Values estimated by a neural network for materials that may not exist.

ML-r2SCAN meta-GGA predicts that the Mo–Ta antisite pair in TaMo2 (No. 164) (charge: 0) has a swap energy ΔE_swap for two nearby atoms of 0.21 eV.

ML-r2SCAN meta-GGA gives the Th–Au antisite pair in ThAu2 (No. 227) (charge: 0) a swap energy ΔE_swap for two nearby atoms of 2.45 eV.

ML-r2SCAN+rVV10 gives the Li–Ca antisite pair in LiCa2AlSe4 (No. 121) (charge: 0) a swap energy ΔE_swap for two nearby atoms of 0.84 eV.

ML-r2SCAN meta-GGA predicts that the K–Na antisite pair in K3NaCe2O6 (No. 12) (charge: 0) has a swap energy ΔE_swap for two nearby atoms of 0.19 eV.

ML-r2SCAN+rVV10 gives the S–Te antisite pair in Sn2TeS (No. 160) (charge: 0) a swap energy ΔE_swap for two nearby atoms of -0.11 eV.

ML-r2SCAN meta-GGA gives the As–Be antisite pair in BeAs (No. 129) (charge: 0) a swap energy ΔE_swap for two nearby atoms of 2.75 eV.

ML-r2SCAN meta-GGA predicts that the Cd–Al antisite pair in AlAu9Cd2 (No. 123) (charge: 0) has a swap energy ΔE_swap for two nearby atoms of -0.20 eV.

ML-r2SCAN+U gives the Mn–Gd antisite pair in Ba4GdMn3O12 (No. 166) (charge: 0) a swap energy ΔE_swap for two nearby atoms of 2.00 eV.

ML-r2SCAN+rVV10 gives the Ge–Te antisite pair in Ge2TeSe4 (No. 14) (charge: 0) a swap energy ΔE_swap for two nearby atoms of 1.82 eV.

ML-r2SCAN meta-GGA gives the Ge–S antisite pair in Ca2Ge2S6 (No. 14) (charge: 0) a swap energy ΔE_swap for two nearby atoms of 3.37 eV.

ML-r2SCAN meta-GGA gives the V–Hf antisite pair in Hf3V3C (No. 25) (charge: 0) a swap energy ΔE_swap for two nearby atoms of 0.96 eV.

ML-r2SCAN meta-GGA predicts that Pd and Mg on each other's sites in Mg6PdAu (I4/mmm) (charge: 0) has a swap energy ΔE_swap for two nearby atoms of 0.90 eV.

ML-r2SCAN meta-GGA gives Ta and Lu on each other's sites in LuTaO4 (C2/c) (charge: 0) a swap energy ΔE_swap for two nearby atoms of 2.27 eV.

ML-r2SCAN meta-GGA predicts that Rh and Ga on each other's sites in RhGa2 (Pc) (charge: 0) has a swap energy ΔE_swap for two nearby atoms of 2.08 eV.

ML-r2SCAN meta-GGA predicts that the Cu–Al antisite pair in CuAlSe2 (No. 122) (charge: 0) has a swap energy ΔE_swap for two nearby atoms of 1.25 eV.

ML-r2SCAN meta-GGA gives Ga and Mo on each other's sites in Nb6GaCu3Mo2C4 (Pmm2) (charge: 0) a swap energy ΔE_swap for two nearby atoms of 2.25 eV.

ML-r2SCAN meta-GGA gives the O–Re antisite pair in LiReO4 (No. 110) (charge: 0) a swap energy ΔE_swap for two nearby atoms of 7.30 eV.

ML-r2SCAN+rVV10 predicts that the Ga–Ba antisite pair in BaGa2As2 (No. 14) (charge: 0) has a swap energy ΔE_swap for two nearby atoms of 2.70 eV.

ML-r2SCAN meta-GGA predicts that In and Ba on each other's sites in BaIn2 (Imma) (charge: 0) has a swap energy ΔE_swap for two nearby atoms of 2.65 eV.

ML-r2SCAN meta-GGA gives the Au–Hg antisite pair in CuAu2Hg2 (No. 8) (charge: 0) a swap energy ΔE_swap for two nearby atoms of 0.03 eV.

ML-r2SCAN+rVV10 predicts that the S–La antisite pair in Na2LaAlS4 (No. 121) (charge: 0) has a swap energy ΔE_swap for two nearby atoms of 5.60 eV.

ML-r2SCAN+U gives the V–Y antisite pair in Y2V2Si3O12 (No. 142) (charge: 0) a swap energy ΔE_swap for two nearby atoms of 2.40 eV.

ML-r2SCAN+U gives Cd and Ti on each other's sites in CdTi7O12 (Im-3) (charge: 0) a swap energy ΔE_swap for two nearby atoms of 1.68 eV.

ML-r2SCAN meta-GGA gives Mo and Ru on each other's sites in MoRu7 (P-6m2) (charge: 0) a swap energy ΔE_swap for two nearby atoms of 0.00 eV.